Properties predicted by machine learning for possibly hypothetical materials:

| formula | symmetry | case | method | RPBE adsorption energy of H [eV] |
|---|---|---|---|---|
| CoB (cobalt monoboride) | Cmcm | (111) slab | ML-RPBE | -0.21 |